Surrogate-model predictions

Crystal, Space group, System, Theory, Result
4H-SiC, -, Ca at a site normally held by Si directly beside the P-on-Si substitution, ML-estimated HSE06, neutral binding energy 2.97 eV
wurtzite GaN, -, tin in place of one gallium atom beside lithium substituting for gallium, ML-HSE06, fixed-charge binding energy (q = +1) 0.26 eV
monoclinic HfO2, P21/c, nearest-neighbor pair of Si on the O site and substitutional N on the O sublattice, ML-HSE06, stabilization energy of the pair in N_O(-1) + Si_O(+2) → N_O–Si_O(+1) 2.33 eV
HfZrO4, Pc, "Sr at a site normally held by Hf in the first coordination shell of the Al-on-Hf substitution, an ordered alloy", ML-HSE06, stabilization energy of the pair in Al_Hf(-1) + Sr_Hf(0) → Al_Hf–Sr_Hf(-1) 1.43 eV